Q: What does ML-DD-RSH-CAM give for an interstitial H atom ($\mathrm{H_{i}}$) in GeSb$_{2}$Te$_{4}$ (space group R3m) (remark: further charges may be stable)?
A: The (0/1+) thermodynamic transition level above the valence band edge is 0.3 eV.